These calculated values have been blurred a little, so none is exact

Q: What does approximate HSE06 give for La_Zr–Mg_Hf in hafnium zirconate (HfZrO4) (space group Pc) (atomically ordered alloy) (remark: the host may rearrange around La_Zr–Mg_Hf(-1); the host may rearrange around Mg_Hf(0))?
A: The association energy for La_Zr^- + Mg_Hf^0 → (La_Zr-Mg_Hf)^- (energy cost of separating the pair) is 0.89 eV.

Q: What does approximate HSE06 give for N_O–V_O in alpha-aluminum(III) oxide (space group R-3c)?
A: The association energy for N_O^- + V_O^0 → (N_O-V_O)^- (energy cost of separating the pair) is 0.27 eV.

Task: estimate the approximate HSE06 result for S_As–Te_As in ZB gallium monoarsenide (remark: the host may rearrange around S_As–Te_As(0)).
Answer: association energy for Fermi level at the conduction band minimum (energy cost of separating the pair) 0.26 eV

Q: What does approximate HSE06 give for C_Ga–H_i in wurtzite gallium mononitride?
A: The association energy for C_Ga^+ + H_i^+ → (C_Ga-H_i)^2+ (energy cost of separating the pair) is 0.97 eV.

Q: What does approximate HSE06 give for a vacancy of Ga next to interstitial H in zinc-blende GaSb (space group F-43m)?
A: The association energy for neutral pair from neutral constituents (energy cost of separating the pair) is 1.68 eV.

Q: What does approximate HSE06 give for Re_Mo–Se_S in 2H-moly disulfide (remark: the donor level of Re_Mo is probably too deep)?
A: The association energy for Re_Mo^0 + Se_S^0 → (Re_Mo-Se_S)^0 (energy cost of separating the pair) is 0.14 eV.

Q: What does approximate HSE06 give for F on O's site next to Y on Ge's site in α-quartz GeO2 (space group P3121) (remark: Y_Ge can rearrange into a lower defect)?
A: The association energy for F_O^- + Y_Ge^- → (F_O-Y_Ge)^2- (energy cost of separating the pair) is 0.45 eV.

Task: estimate the approximate HSE06 result for interstitial F next to interstitial H in InGaZnO4 (space group P2/m) (an ordered alloy) (remark: F_i can rearrange into a lower defect).
Answer: association energy for F_i^- + H_i^+ → (F_i-H_i)^0 (energy cost of separating the pair) 0.95 eV

Task: estimate the approximate HSE06 result for Cl_S–V_S in 2H-tungsten(IV) sulfide (space group P6_3/mmc).
Answer: association energy for Cl_S^+ + V_S^0 → (Cl_S-V_S)^+ (energy cost of separating the pair) 0.56 eV

Task: estimate the approximate HSE06 result for Ga_Al–V_Al in 2H-aluminium nitride (remark: Ga_Al–v_Al can rearrange into a lower defect; v_Al can rearrange into a lower defect).
Answer: association energy for Ga_Al^0 + V_Al^0 → (Ga_Al-V_Al)^0 (energy cost of separating the pair) 0.1 eV

Q: What does approximate HSE06 give for La on Hf's site next to S on O's site in monoclinic HfO2 (space group P21/c) (remark: the host may rearrange around La_Hf–S_O(+7); La_Hf–S_O(+7) may not be converged; the host may rearrange around La_Hf(+2); S_O(+8) may not be converged; a level of La_Hf–S_O may be missing)?
A: The association energy for Fermi level at the host's own trapped hole's level (energy cost of separating the pair) is 0.53 eV.

Q: What does approximate HSE06 give for P_Ge–Si_Ge in germanium-I?
A: The association energy for neutral pair from neutral constituents (energy cost of separating the pair) is -0.27 eV.

Q: What does approximate HSE06 give for In_Si–S_Si in diamond cubic elemental silicon (space group Fd-3m)?
A: The association energy for neutral pair from neutral constituents (energy cost of separating the pair) is 1.89 eV.

Task: estimate the approximate HSE06 result for Be_Al–V_As in zinc-blende aluminium arsenide.
Answer: association energy for neutral pair from neutral constituents (energy cost of separating the pair) 1.98 eV

Q: What does approximate HSE06 give for F_O–Y_Hf in hafnium(IV) silicate (HfSiO4) (space group I4_1/amd)?
A: The association energy for neutral pair from neutral constituents (energy cost of separating the pair) is 6.61 eV.

Q: What does approximate HSE06 give for Cl_O–Si_Zr in baddeleyite (zirconium(IV) oxide) (remark: the host may rearrange around Cl_O–Si_Zr(+3))?
A: The association energy for Cl_O^2+ + Si_Zr^+ → (Cl_O-Si_Zr)^3+ (energy cost of separating the pair) is 1.42 eV.

Task: estimate the approximate HSE06 result for Ti_Si–V_N in beta-trisilicon tetranitride (space group P6_3/m).
Answer: association energy for neutral pair from neutral constituents (energy cost of separating the pair) 1.6 eV

Q: What does approximate HSE06 give for Mg_B–V_B in h-boron nitride (remark: Mg_B–v_B(-4) may not be converged; Mg_B–v_B can rearrange into a lower defect; v_B(-3) may not be converged; v_B can rearrange into a lower defect)?
A: The association energy for Mg_B^- + V_B^3- → (Mg_B-V_B)^4- (energy cost of separating the pair) is 0.05 eV.

Q: What does approximate HSE06 give for interstitial H next to interstitial O in alpha-quartz SiO2 (space group P3221)?
A: The association energy for H_i^+ + O_i^2- → (H_i-O_i)^- (energy cost of separating the pair) is 3.55 eV.

Q: What does approximate HSE06 give for Zn_Sn–Zn_Sn in rutile tin(IV) oxide (space group P4_2/mnm) (remark: the host may rearrange around Zn_Sn–Zn_Sn(+2))?
A: The association energy for Zn_Sn^+ + Zn_Sn^+ → (Zn_Sn-Zn_Sn)^2+ (energy cost of separating the pair) is 1.13 eV.

Task: estimate the approximate HSE06 result for B_Be–F_O in wurtzite beryllium monoxide (space group P6_3mc) (remark: B_Be–F_O(-4) can rearrange into a lower defect; B_Be–F_O(-4) may not be converged; B_Be–F_O can rearrange into a lower defect).
Answer: association energy for B_Be^3- + F_O^- → (B_Be-F_O)^4- (energy cost of separating the pair) 2.08 eV

Task: estimate the approximate HSE06 result for Mg_Zn–S_O in wurtzite zinc monoxide (space group P6_3mc).
Answer: association energy for Fermi level at the conduction band minimum (energy cost of separating the pair) -0.5 eV

Q: What does approximate HSE06 give for Al_Mg–H_i in rock-salt magnesium monoxide?
A: The association energy for Al_Mg^+ + H_i^- → (Al_Mg-H_i)^0 (energy cost of separating the pair) is 0.65 eV.

Q: What does approximate HSE06 give for C_Si–V_Ge in zinc-blende SiGe (space group F-43m) (atomically ordered alloy) (remark: C_Si–v_Ge(-1) can rearrange into a lower defect; C_Si(0) can rearrange into a lower defect; v_Ge(-1) can rearrange into a lower defect)?
A: The association energy for C_Si^0 + V_Ge^- → (C_Si-V_Ge)^- (energy cost of separating the pair) is 0.16 eV.

Task: estimate the approximate HSE06 result for B on Si's site next to vanadium (V, which isn't a vacancy) on Si's site in 4H-SiC (space group P63mc).
Answer: association energy for B_Si^- + vanadium_Si^- → (B_Si-vanadium_Si)^2- (energy cost of separating the pair) -0.42 eV

Task: estimate the approximate HSE06 result for Ca_Ga–N_O in monoclinic gallium sesquioxide.
Answer: association energy for Ca_Ga^- + N_O^0 → (Ca_Ga-N_O)^- (energy cost of separating the pair) -0.4 eV

Task: estimate the approximate HSE06 result for Nb_Ti–V_Ti in rutile titanium(IV) oxide (space group P4_2/mnm) (remark: sensitive to the host's soft mode).
Answer: association energy for Fermi level at the host's own trapped electron's level (energy cost of separating the pair) 0.46 eV

Task: estimate the approximate HSE06 result for N_P–Zn_In in ZB indium monophosphide.
Answer: association energy for neutral pair from neutral constituents (energy cost of separating the pair) 0.15 eV

Q: What does approximate HSE06 give for P_Te–P_Te in cubic cadmium(II) telluride (remark: the host may rearrange around P_Te–P_Te(0))?
A: The association energy for neutral pair from neutral constituents (energy cost of separating the pair) is 0.77 eV.

Task: estimate the approximate HSE06 result for V_O–H_i in cubic scandium sesquioxide (space group Ia-3).
Answer: association energy for V_O^2+ + H_i^+ → (V_O-H_i)^3+ (energy cost of separating the pair) -0.4 eV

Task: estimate the approximate HSE06 result for Al_Y–Si_Y in bixbyite yttrium sesquioxide.
Answer: association energy for Al_Y^+ + Si_Y^+ → (Al_Y-Si_Y)^2+ (energy cost of separating the pair) 0.79 eV

Q: What does approximate HSE06 give for N on O's site next to Sn on In's site in bixbyite In2O3 (space group Ia-3) (remark: N_O–Sn_In(+5) has rearranged away from the named sites; the host may rearrange around N_O–Sn_In(+5); N_O–Sn_In(+5) may not be converged)?
A: The association energy for N_O^4+ + Sn_In^+ → (N_O-Sn_In)^5+ (energy cost of separating the pair) is -1.45 eV.